Estimated by a model fitted to DFT

| formula | space group | case | theory | result |
|---|---|---|---|---|
| polar orthorhombic HfO₂ | Pca2₁, #29 | Li(Hf)-Oᵢ associate | ML-predicted hybrid DFT (HSE06) | pairing energy (positive if bound) for Li(Hf)′′′ + Oᵢ′′ → (Li(Hf)-Oᵢ)′′′′′ -0.27 eV |
| 4H-SiC | - | Cl(C)-Cr(Si) associate | ML-predicted hybrid DFT (HSE06) | pairing energy (positive if bound) for EF at midgap 1.52 eV |